# Approximate values from a learned model for possibly hypothetical materials

compound; symmetry; system; functional; valence band maximum below the vacuum level [eV]
MgGeF6; R-3; (11-20) surface, from the bulk band edges; ML-HSE06; 12.1